Properties predicted by machine learning:

| Crystal | Space group | Theory | Result |
|---|---|---|---|
| manganese nickel silver telluride MnNi2Ag3Te | I4/mmm, No. 139 | ML-r2SCAN | reflectance (650 nm) 54.3 % |
| CaNdY intermetallic | P4/mmm, No. 123 | ML-r2SCAN | plasmonic quality −ε1/ε2 at 633 nm 0.48 |
| AgAu3Br24P4 | Pnma, No. 62 | ML-r2SCAN+SOC | conduction spin splitting 0.0 meV |
| CrPd6Au | P4/mmm | ML-r2SCAN | log moment slope with log volume 0.71 |
| Fe8H49Li4Mg14Rb2 | C2/m, No. 12 | ML-r2SCAN | net moment 0.006 μB/atom |
| bismuth oxide BiO2 | P21/c, No. 14 | ML-r2SCAN | hole polaron mass 4.9 m_e |
| nickel copper telluride Ni2CuTe4 | Imma, No. 74 | ML-r2SCAN | interband ε2 (2 eV) 13.3 |
| Rb2NiH4 | I4/mmm | ML-r2SCAN shifted to the HSE06 gap | efficiency of an ideal solar cell 0.5 μm thick by direct absorption 2.2 % |
| BaGa4LaO10Y | Cm, No. 8 | ML-r2SCAN | hole polaron mass 11.8 m_e |
| Mg3ZrTiZn intermetallic | Amm2, No. 38 | ML-r2SCAN | states at Fermi level 0.529 per eV per atom |
| GeRh2Ta3V6 | Pmmm, No. 47 | ML-r2SCAN | longitudinal sound speed 5.73 km/s |
| BaRhZn3 | Pm-3m | ML-r2SCAN | permittivity at 633 nm (ε1) 4.8 |